{"compound": "LiCu2NiSe4", "space_group": "P-42m", "method": "ML-DFT-HSE06", "predicted band gap [eV]": 0.00}
{"compound": "Rb2TiHfSe6", "space_group": "Fm-3m", "method": "ML-r2SCAN+rVV10", "predicted band gap [eV]": 0.00}
{"compound": "AlAs (110) covered by Sb", "method": "ML-DFT-r2SCAN", "interface energy [J/m²]": 0.72}
{"compound": "a-TeO2-SiO2-TiO2 (39 mol% SiO2 and 6 mol% TiO2, balance TeO2)", "method": "ML-r2SCAN+rVV10", "remark": "a learned potential made the glass", "Young's modulus [GPa]": 53}